Surrogate-model predictions

[estimated r2SCAN+rVV10] C2/m Pt3Si(10-1) on F-43m AlAs(110) (remark: this method failed a lab check: work of separation): separation work = 2.05 J/m²
[estimated r2SCAN+rVV10] Cu(110) (Fm-3m)/KAs(001) (P212121) junction (remark: this method failed a lab check: work of separation): separation work = 0.92 J/m²